Formula  Space group  Method  Predicted band-gap energy [eV]
Sr4InSn2  R-3m  ML-r2SCAN  0.00
C3H16As2N2O8  C2/c, No. 15  ML-r2SCAN+rVV10  5.10